Estimated by a model fitted to DFT

P4/nmm TaMoN(001) on Fm-3m LaTe(100) by ML-estimated r2SCAN+rVV10 → ideal work of separation 1.08 J m-2
HgIn(10-14) on Bi₂Ru₂O₇(111) by ML-estimated r2SCAN+rVV10 → ideal work of separation 1.47 J m-2
cubic TaN(100) on YAg(111) by ML-estimated r2SCAN+rVV10 → ideal work of separation 1.91 J m-2
Fm-3m KI(100) on P63mc CdS(11-20) by ML-estimated r2SCAN+rVV10 → ideal work of separation 0.43 J m-2
P63/mmc Tm(10-10) on P63/mmc Ho(10-11) by ML-estimated r2SCAN+rVV10 → ideal work of separation 2.24 J m-2
Tc(10-10) on ZrN(100) by ML-estimated r2SCAN+rVV10 → ideal work of separation 3.15 J m-2
monoclinic MoO₂(10-1) on RbLuS₂(10-14) by ML-estimated r2SCAN+rVV10 (remark: this method failed a lab check: work of separation) → ideal work of separation 0.57 J m-2
Fe₃Al₂Si₄(021) on Cr(110) by ML-estimated r2SCAN+rVV10 → ideal work of separation 4.02 J m-2
cubic SrZrO₃(110) on VFeSb(110) by ML-estimated r2SCAN+rVV10 → ideal work of separation 2.03 J m-2
SrF₂(110) on BaZnO₂(01-12) by ML-estimated r2SCAN+rVV10 → ideal work of separation 0.99 J m-2
Zr₃Ge(100) on rhombohedral LaAlO₃(01-12) by ML-estimated r2SCAN+rVV10 (remark: this method failed a lab check: work of separation) → ideal work of separation 1.93 J m-2
Nb₃Si₂(100) on Bi₂O₃(010) by ML-estimated r2SCAN+rVV10 (remark: this method failed a lab check: work of separation) → ideal work of separation 1.59 J m-2
interface between Sr(001) and B-ended aluminium diboride-structured HfB₂(0001) by ML-estimated r2SCAN+rVV10 (remark: this method has passed no lab check, and failed one on pairs that react) → ideal work of separation 2.97 J m-2
C2/m NbAs2(001) on Fm-3m DyH2(111) by ML-estimated r2SCAN+rVV10 → ideal work of separation 2.38 J m-2
Zr(0001) on VIr₃(111) by ML-estimated r2SCAN+rVV10 → ideal work of separation 5.41 J m-2
Cmce KO(111) on Pbcn BiVO4(010) by ML-estimated r2SCAN+rVV10 → ideal work of separation 0.47 J m-2